Machine-learning estimates, not calculations

At the ML-HSE level, a pair made of the Na interstitial and a Si monovacancy in alpha-quartz silica shows a binding energy Eb (neutral defects, isolated defects minus complex) of 5.52 eV.
At the ML-predicted HSE level, a pair made of a B monovacancy and a Ge-on-B substitution in c-boron arsenide shows a binding energy Eb (EF at the VBM, isolated defects minus complex) of 0.4 eV.
According to estimated HSE, N on As's site next to a vacancy of In in CuAu-I ordered InGaAs2 (space group P-4m2) (an ordered alloy) has a binding energy Eb (N_{As}⁰ + V_{In}²⁻ -> (N_{As}-V_{In})²⁻, isolated defects minus complex) of 0.36 eV.
At the ML-predicted HSE level, a pair made of an O monovacancy and an Ag-on-Zr substitution in ordered Hf₀.₅Zr₀.₅O₂ (space group Pc) (alloy with ordered site occupancy) shows a binding energy Eb (EF at midgap, isolated defects minus complex) of 2.22 eV.
According to ML-HSE, a pair made of the N interstitial and a La-on-Hf substitution in monoclinic hafnium oxide has a binding energy Eb (La_{Hf}⁻ + Nᵢ⁻ -> (La_{Hf}-Nᵢ)²⁻, isolated defects minus complex) of 0.16 eV.
According to estimated HSE, a pair made of the Cl interstitial and a substitutional In dopant in diamond-cubic germanium (space group Fd-3m) has a binding energy Eb (In_{Ge}⁻ + Clᵢ⁺ -> (In_{Ge}-Clᵢ)⁰, isolated defects minus complex) of 0.59 eV.
At the ML-predicted HSE level, In on C's site next to N on Si's site in 3C-SiC (space group F-43m) shows a binding energy Eb (In_{C}⁺ + N_{Si}⁺ -> (In_{C}-N_{Si})²⁺, isolated defects minus complex) of 1.66 eV.
At the ML-HSE level, Nb on Ga's site next to interstitial K in zinc-blende GaAs (space group F-43m) shows a binding energy Eb (neutral defects, isolated defects minus complex) of 0.23 eV.
At the ML-predicted HSE level, interstitial Li next to interstitial Li in wurtzite AlN (space group P63mc) shows a binding energy Eb (Liᵢ⁺ + Liᵢ⁺ -> (Liᵢ-Liᵢ)²⁺, isolated defects minus complex) of -0.38 eV.
According to ML-predicted HSE, a pair made of an In-on-Al substitution and an As-on-O substitution in corundum (alumina) has a binding energy Eb (As_{O}⁻ + In_{Al}⁰ -> (As_{O}-In_{Al})⁻, isolated defects minus complex) of 0.36 eV.
At the estimated HSE level, a pair made of the Cl interstitial and a C vacancy in diamond (carbon) shows a binding energy Eb (neutral defects, isolated defects minus complex) of 8.35 eV.
At the ML-predicted HSE level, a pair made of a Cl-on-O substitution and a Ca-on-Si substitution in disilicon dinitride oxide (space group Cmc2₁) shows a binding energy Eb (neutral defects, isolated defects minus complex) of 5.51 eV.